Estimates, from a fitted model

ML-estimated atomic volume [Å³]
Br₃H₆LuN₂ | 15.53
Be₂Si | 11.67
Lu4ZnIn | 25.1
Ag₂Ge₂Tb | 19.40
Be₃P₄H₂₀C₄S₁₂N₂ | 14.12
cesium tetrabromogallate | 37.4
SiH₁₁C₆Br | 11.31
Hf₂N₂O₂Sr | 13.28